# Surrogate-model predictions for materials that may not exist (not simulated directly)

With ML-r²SCAN, we obtain for the (111) surface plane of WRu in Fd-3m, #227 an E_vac − EF of 4.35 eV. Calculations on LaIr2Al3 in Cmcm, #63 with ML-r²SCAN yield a modulus of rigidity of 56 GPa. With ML-r²SCAN with HSE06's shift, we obtain for amorphous Te67Ge21Se12 (remark: a learned potential made the glass; this method failed a lab check) an estimated Eg (Tauc) of 0.69 eV. Calculations on Rb4Pr2TaIn2Cl15 in P21/c, #14 with ML-r²SCAN+rVV10 yield an effective mass of electrons of 11.1 m_0. With ML-r²SCAN, we obtain for the (11-23) surface plane of Li3CuAgS3 in R-3m, #166 an E_vac − EF of 4.89 eV. Calculations on Ti3H2Se3 in P-62m, #189 with ML-r²SCAN yield a K0 of 103 GPa. Calculations on CaSiF6 in R-3 with ML-r²SCAN yield an effective mass of electrons of 0.61 m_0. With ML-r²SCAN, we obtain for ordered Ba2CuW0.5Mo0.5O6 in P4/m, #83 an effective mass of electrons of 1.94 m_0. Calculations on Rh2Sn on β-Ga2O3(001) with ML-r²SCAN yield a specific interfacial energy of 1.52 J/m². Calculations on a film of Ni3Ge on α-Ga2O3(0001) with ML-r²SCAN with HSE06 band edges (remark: this method failed a lab check) yield a Schottky barrier height for electrons of 1.23 eV. Calculations on indium orthotantalate (InTaO4) in Pnc2, #30 with ML-r²SCAN yield an electronic dielectric constant of 4.55. Calculations on NaAg15Ga16Se8S24 in P1, #1 with ML-r²SCANh yield an estimated band gap Eg of 2.10 eV. With ML-r²SCAN, we obtain for the (10-1) surface plane of Sc2CoFeGe2 in P21/m, #11 an E_vac − EF of 3.38 eV. Calculations on BaCa3Se4 in P63/mmc with ML-r²SCAN+rVV10 yield a modulus of rigidity of 31.2 GPa. Calculations on a dilute Gd solute in Bi in R-3m with ML-r²SCAN+rVV10 yield a solution energy relative to the elemental solute of -0.65 eV. Calculations on amorphous In0.6B0.4O0.85N0.44 with ML-r²SCAN+rVV10 (remark: a learned potential made the glass) yield a Young's modulus of 97 GPa.